In(101) on Li2CO3(001) (zabuyelite structure) was studied in ML-r2SCAN+rVV10 with HSE06 band edges, where its Ec − EF at the interface equals 3.33 eV. Within ML-r2SCAN+rVV10 with HSE06 band edges, Au(111) on a Sc2O3(110) substrate is found to have an Ec − EF at the interface of 3.21 eV. Within ML-r2SCAN+rVV10 with HSE06 band edges, CuPd(110) on SrF2(110) (fluorite structure) is found to have an Ec − EF at the interface of 4.40 eV. Within ML-r2SCAN+rVV10 with HSE06 band edges, V(110) on a Mg2SiO4(100) substrate is found to have an Ec − EF at the interface of 2.30 eV. Within ML-r2SCAN+rVV10 with HSE06 band edges, TiN(001) on a Bi2O3(−101) substrate is found to have an Ec − EF at the interface of 0.72 eV. Within ML-r2SCAN+rVV10 with HSE06 band edges, Au(001) on a Sr2TiO4(001) substrate is found to have an Ec − EF at the interface of 1.66 eV. Within ML-r2SCAN+rVV10 with HSE06 band edges, Ga(010) on a KCl(001) substrate is found to have an Ec − EF at the interface of 3.62 eV. Rh(001) on a ZnWO4(010) substrate was studied in ML-r2SCAN+rVV10 with HSE06 band edges, where its Ec − EF at the interface equals 0.82 eV. Within ML-r2SCAN+rVV10 with HSE06 band edges, Sn(100) on a SrO(110) substrate is found to have an Ec − EF at the interface of 1.27 eV. Within ML-r2SCAN+rVV10 with HSE06 band edges, Cu(001) on a V2O5(001) substrate is found to have an Ec − EF at the interface of 0.48 eV. RuAl(110) on a rutile-type SiO2(100) substrate was studied in ML-r2SCAN+rVV10 with HSE06 band edges, where its Ec − EF at the interface equals 2.64 eV. Within ML-r2SCAN+rVV10 with HSE06 band edges, Pb(111) on a PbWO4(101) substrate is found to have an Ec − EF at the interface of 1.77 eV. Within ML-r2SCAN+rVV10 with HSE06 band edges, Tl(0001) on Sr-ended SrZrO3(101) (orthorhombic perovskite structure) is found to have an Ec − EF at the interface of 2.11 eV. CuPd(110) on InTaO4(010) (wolframite structure) was studied in ML-r2SCAN+rVV10 with HSE06 band edges, where its Ec − EF at the interface equals 2.20 eV. CuZn(110) on a MgGa2O4(001) substrate was studied in ML-r2SCAN+rVV10 with HSE06 band edges, where its Ec − EF at the interface equals 1.69 eV. Within ML-r2SCAN+rVV10 with HSE06 band edges, K(110) on a tetragonal zirconia-type ZrO2(001) substrate is found to have an Ec − EF at the interface of 0.46 eV. Ir(001) on a LiTaO3(10−10) substrate was studied in ML-r2SCAN+rVV10 with HSE06 band edges, where its Ec − EF at the interface equals 1.91 eV. Sn(100) on CaMoO4(001) (scheelite structure) was studied in ML-r2SCAN+rVV10 with HSE06 band edges, where its Ec − EF at the interface equals 0.61 eV. Zn(0001) on an AlPO4(10−12) substrate was studied in ML-r2SCAN+rVV10 with HSE06 band edges, where its Ec − EF at the interface equals 2.43 eV. Ir(111) on a PbWO4(101) substrate was studied in ML-r2SCAN+rVV10 with HSE06 band edges, where its Ec − EF at the interface equals 2.38 eV. Re(0001) on a Hf-terminated SrHfO3(010) substrate was studied in ML-r2SCAN+rVV10 with HSE06 band edges, where its Ec − EF at the interface equals 2.38 eV. Within ML-r2SCAN+rVV10 with HSE06 band edges, Ag(111) on Sc2O3(110) (bixbyite structure) is found to have an Ec − EF at the interface of 2.60 eV. Pt(111) on a Na2O(110) substrate was studied in ML-r2SCAN+rVV10 with HSE06 band edges, where its Ec − EF at the interface equals 1.41 eV. CuAu(101) on AlN(11−20) (wurtzite structure) was studied in ML-r2SCAN+rVV10 with HSE06 band edges, where its Ec − EF at the interface equals 3.21 eV. Sn(100) on a ZrO2-terminated BaZrO3(001) substrate was studied in ML-r2SCAN+rVV10 with HSE06 band edges, where its Ec − EF at the interface equals 1.46 eV. Within ML-r2SCAN+rVV10 with HSE06 band edges, W(110) on a Sr2TiO4(001) substrate is found to have an Ec − EF at the interface of -0.19 eV. Within ML-r2SCAN+rVV10 with HSE06 band edges, Pb(001) on a corundum-type In2O3(01−12) substrate is found to have an Ec − EF at the interface of -0.26 eV. Ni(001) on a Li2CO3(001) substrate was studied in ML-r2SCAN+rVV10 with HSE06 band edges, where its Ec − EF at the interface equals 3.75 eV. Within ML-r2SCAN+rVV10 with HSE06 band edges, Cu(001) on an α-cristobalite-type SiO2(001) substrate is found to have an Ec − EF at the interface of 3.37 eV. Os(0001) on K-ended KMgF3(001) (cubic perovskite structure) was studied in ML-r2SCAN+rVV10 with HSE06 band edges, where its Ec − EF at the interface equals 6.05 eV. Sb(0001) on a Li2O(110) substrate was studied in ML-r2SCAN+rVV10 with HSE06 band edges, where its Ec − EF at the interface equals 4.51 eV. Within ML-r2SCAN+rVV10 with HSE06 band edges, Mg(0001) on a corundum-type Ga2O3(0001) substrate is found to have an Ec − EF at the interface of 0.24 eV.